Values estimated by a neural network for real and hypothetical materials (not simulated directly).

| Crystal | Symmetry | Theory | Shear modulus [GPa] |
|---|---|---|---|
| monoclinic BiSn5Ir6 | #4 | ML-r²SCAN | 62 |
| cubic Ru2TaCa | #225 | ML-r²SCAN | 72 |
| trigonal Sn5Fe3 | #164 | ML-r²SCAN | 38.0 |
| tetragonal PdY2Ge | #119 | ML-r²SCAN | 34.7 |